Task: estimate the ML-r2SCAN with HSE06 band edges result for Sn substituting for In in monoclinic In4CaO7 (C2/c, monoclinic) (in the growth regime where the defect forms most readily) (remark: further charges may be stable).
Answer: formation energy with the Fermi level at midgap -1.0 eV

Task: estimate the ML-r2SCAN with HSE06 band edges result for the AlGaAs2 (110)–VIr3 interface (remark: this method failed a lab check).
Answer: electron injection barrier 0.8 eV

Task: estimate the ML-DFT-r2SCAN result for an YN gate on a-ZrO2 (remark: a learned potential made the glass).
Answer: unrelaxed W_sep 2.6 J m⁻²

Task: estimate the ML-DFT-HSE06 result for orthorhombic CuGeBi3Sb3 (Pnnm, orthorhombic).
Answer: estimated VBM–CBM gap 0.0 eV